Machine-learning estimates, not calculations

Fm-3m Pd(111)/P-31m Ta2N(10-10) | estimated r2SCAN+rVV10 | W_sep: 4.72 J/m2
Pm-3n Nb3Sn(111)/I4/mmm Tb2O2Te(101) | estimated r2SCAN+rVV10 (remark: this method failed a lab check: work of separation) | W_sep: 1.91 J/m2
P63/mmc Re(0001) on Fd-3m Ge(100) | estimated r2SCAN+rVV10 (remark: this method failed a lab check: work of separation) | W_sep: 2.86 J/m2
I-42m V3S(110)/Cmcm SrSn(111) | estimated r2SCAN+rVV10 | W_sep: 1.34 J/m2